Surrogate-model predictions

Calculations on a platinum atom occupying a silicon lattice site neighboring iron at an interstitial site (Pt_Si–Fe_i) in 3C-SiC (space group F-43m) with surrogate HSE06 (remark: shallow levels aren't counted) yield a double donor level (+/2+) above Ev of 0.41 eV.

With ML-estimated HSE06, we obtain for a calcium atom occupying a tin lattice site neighboring a tellurium atom occupying an oxygen lattice site (Ca_Sn–Te_O) in rutile SnO2 (space group P4_2/mnm) a complex binding energy for Ca_Sn^- + Te_O^0 → (Ca_Sn-Te_O)^- (isolated defects minus complex) of 1.65 eV.

Calculations on interstitial C next to interstitial C in α-quartz GeO2 (space group P3121) with estimated HSE06 yield a complex binding energy for C_i^+ + C_i^+ → (C_i-C_i)^2+ (isolated defects minus complex) of 1.88 eV.

Calculations on W_i migration in bulk 2H-MoS2 (space group P6_3/mmc) (q=+3) with surrogate HSE06 yield a migration barrier of 1.51 eV.

With ML-estimated HSE06, we obtain for a lanthanum atom occupying a zirconium lattice site neighboring a vacant zirconium site (La_Zr–Va_Zr) in ordered Hf0.5Zr0.5O2 (space group Pc) (an ordered alloy) a complex binding energy for La_Zr^- + Va_Zr^4- → (La_Zr-Va_Zr)^5- (isolated defects minus complex) of -0.14 eV.

Calculations on Ga on In's site next to interstitial N in bixbyite In2O3 (space group Ia-3) with ML-estimated HSE06 yield a complex binding energy for EF = Ev + Eg/2 (isolated defects minus complex) of 0.61 eV.

Calculations on B on Ga's site next to Ta on Ga's site in wurtzite GaN (space group P63mc) with ML-estimated HSE06 yield a complex binding energy for neutral pair from neutral constituents (isolated defects minus complex) of 0.34 eV.

With ML-estimated HSE06, we obtain for a chlorine atom occupying an oxygen lattice site neighboring potassium at an interstitial site (Cl_O–K_i) in m-ZrO2 (remark: shallow levels aren't counted) a donor level (0/+) above Ev of 4.76 eV.

Calculations on Y on Al's site next to interstitial Co in wurtzite AlN (space group P63mc) with ML-predicted HSE06 yield a complex binding energy for p-type limit, EF = Ev (isolated defects minus complex) of 0.18 eV.

Calculations on palladium at a substitutional site neighboring sodium at an interstitial site (Pd_Si–Na_i) in Si-I with surrogate HSE06 yield a complex binding energy for neutral pair from neutral constituents (isolated defects minus complex) of 0.86 eV.

Calculations on Na on Y's site next to interstitial Y in cubic Y2O3 (space group Ia-3) with ML-HSE06 yield a complex binding energy for neutral pair from neutral constituents (isolated defects minus complex) of 9.62 eV.

With ML-predicted r²SCAN, we obtain for migration of the Nb_Zn–Va_Zn pair in zincblende ZnS (space group F-43m) (q=-1) a migration barrier of 1.63 eV.